Estimates for ideal, clean interfaces

HfO2(010) (Pbca) on top of orthorhombic antiperovskite Sr3SiO(010)
functional: surrogate r2SCAN+rVV10
work per unit area to separate the interface into two free surfaces: 2.07 J m-2

hexagonal Mg(0001) on top of CaCu5-type YCo5(11-21)
functional: surrogate r2SCAN+rVV10
work per unit area to separate the interface into two free surfaces: 2.67 J m-2